Estimated by a model fitted to DFT

[ML-predicted HSE06] Si2N2O (space group Cmc21), tin diffusing interstitially, orthorhombic, 2+ charge state: migration barrier = 0.93 eV
[ML-estimated HSE06] zincblende ZnS (space group F-43m), C_i–Cl_i center (remark: shallow levels aren't counted): donor ionization energy (+/0) = 1.76 eV
[surrogate HSE06] rutile SnO2 (space group P42/mnm), Ag_Sn–Sr_Sn center: pair binding energy for Fermi energy at the valence band edge (energy cost of separating the pair) = 0.94 eV
[ML-HSE06] Cu2O (space group Pn-3m), Ge on Cu's site next to interstitial H (remark: shallow levels aren't counted): double donor level (2+/+) above E_v = 0 eV
[ML-HSE06] AlN, Sn_Al–Te_N center (remark: shallow levels aren't counted): acceptor ionization energy (0/−) = 5.33 eV
[ML-estimated HSE06] AlAs, palladium diffusing interstitially, neutral charge state: migration barrier = 0.41 eV
[ML-HSE06] GaSb, V_Sb–C_i center: pair binding energy for (V_Sb-C_i)′ from V_Sb′ + C_i× (energy cost of separating the pair) = 2.06 eV
[ML-HSE06] ceria (CeO2) (space group Fm-3m), La on Ce's site next to Si on Ce's site: pair binding energy for (La_Ce-Si_Ce)• from La_Ce× + Si_Ce• (energy cost of separating the pair) = 0.75 eV
[surrogate HSE06] theta-Al2O3, Si_Al–Cu_i center (remark: shallow levels aren't counted): triple donor level (3+/2+) above E_v = 1.56 eV
[ML-HSE06] bixbyite In2O3 (space group Ia-3), Mg_In–O_i center (remark: shallow levels aren't counted): donor ionization energy (+/0) = 1.39 eV
[ML-estimated HSE06] diamond-cubic Ge (space group Fd-3m), interstitial N next to interstitial Na: pair binding energy for neutral pair from neutral constituents (energy cost of separating the pair) = 1.15 eV
[estimated HSE06] ferroelectric orthorhombic HfO2, Ba_Hf–Sc_Hf center: pair binding energy for neutral pair from neutral constituents (energy cost of separating the pair) = 0.84 eV